Neural-network predictions (not first-principles results).

Task: estimate the ML-DFT-r2SCAN result for AgFe2Mn2Nb3U [P4/nmm, tetragonal].
Answer: states at Fermi level 0.74 per eV per atom

Q: What does ML-DFT-r2SCAN give for Ba3Ge3Mg2 [Immm, orthorhombic]?
A: The states at Fermi level is 0.144 per eV per atom.